Rough figures, taken from calculations and perturbed at random

- bulk 2H-WSe2, 1NN complex of one P atom in place of a host Se atom with Ta on the W sublattice: approximate HSE06 charge-neutral pair binding energy 0.24 eV